Estimates for ideal, clean interfaces

the Bi₂Te₂Se (0001)/CaZn₂As₂ (101̄1) interface was studied in ML-estimated r2SCAN+rVV10, where its work of separation equals 0.42 J m⁻².
the silver bromide (100)/aluminum carbide (0001) interface was studied in ML-estimated r2SCAN+rVV10, where its work of separation equals 0.62 J m⁻².
Within ML-estimated r2SCAN+rVV10, P63/mcm Zr5Al3C(0001) on R-3c GaF3(0001) (remark: this method failed a lab check: work of separation) is found to have a work of separation of 3.44 J m⁻².
the cobalt disilicide (110)/palladium (111) interface was studied in ML-estimated r2SCAN+rVV10, where its work of separation equals 4.4 J m⁻².
Within ML-estimated r2SCAN+rVV10, sodium (110) on top of YLF (101) (remark: this method failed a lab check: a work of adhesion's change between two substrates) is found to have a work of separation of 0.43 J m⁻².
P-6m2 WC(10-11) on P-6m2 MoC(11-20) was studied in ML-estimated r2SCAN+rVV10, where its work of separation equals 5.05 J m⁻².
Within ML-estimated r2SCAN+rVV10, the ditantalum boride (001)/rhenium (0001) interface is found to have a work of separation of 5.64 J m⁻².
the Ba₂ZnBi₂ (110)/digallium pentatelluride (100) interface was studied in ML-estimated r2SCAN+rVV10, where its work of separation equals 0.84 J m⁻².
the silver (111)/iron(II,III) oxide (111) interface was studied in ML-estimated r2SCAN+rVV10, where its work of separation equals 2.02 J m⁻².
the TaIr₃ (110)/zirconium monotelluride (101̄0) interface was studied in ML-estimated r2SCAN+rVV10, where its work of separation equals 2.6 J m⁻².
Within ML-estimated r2SCAN+rVV10, C2/m CoGe(110) on R-3m LiPb(11-20) is found to have a work of separation of 1.74 J m⁻².
Within ML-estimated r2SCAN+rVV10, the magnesium aluminate (100)/NaErS₂ (101̄4) interface is found to have a work of separation of 1.41 J m⁻².
the cobalt digermanide (110)/indium nitride (112̄0) interface was studied in ML-estimated r2SCAN+rVV10 (remark: this method failed a lab check: work of separation), where its work of separation equals 2.23 J m⁻².
Within ML-estimated r2SCAN+rVV10, the Ti₂Se (100)/PdCoO₂ (011̄2) interface is found to have a work of separation of 3.03 J m⁻².
Within ML-estimated r2SCAN+rVV10, the platinum ditelluride (0001)/cadmium tin phosphide (110) interface (remark: this method failed a lab check: work of separation) is found to have a work of separation of 0.42 J m⁻².
R-3m SrCN2(11-20) on I-42d ZnGeAs2(101) was studied in ML-estimated r2SCAN+rVV10, where its work of separation equals 0.72 J m⁻².